Output of a DFT surrogate (not calculations).

[ML-DFT (r2SCAN)] Ga3ZnCu4In2 in P-4m2, no. 115: bulk modulus = 94 GPa
[ML-r2SCAN+rVV10] amorphous Si53La47 oxide (remark: a learned potential made the glass): Young's modulus (Y) = 76 GPa
[ML-DFT (r2SCAN)] RhSn3Co2Ga2Sr in Cmme, no. 67: ΔHf = -0.32 eV atom⁻¹
[ML-DFT (LDA)] (30-31) TiS surface in P-6m2, no. 187: work function φ = 3.44 eV
[ML-DFT (r2SCAN)] (010) Al9Co2La surface in Cmc2_1, no. 36: work function φ = 4.17 eV
[an ML model of the study of adsorption in HSE06 (starting from r2SCAN+rVV10's structures)] (331) Co6Fe4Ti5As5 surface in Fm-3m, no. 225: oxygen adsorption energy calculated with the HSE06 hybrid functional = -2.23 eV
[ML-DFT (r2SCAN)] Ba2Al in I41/amd, (001) surface: surface formation energy = 0.35 J m-2
[ML-DFT (r2SCAN)] PdRh4Hf5 in P4/mmm, no. 123: estimated E_gap = 0.00 eV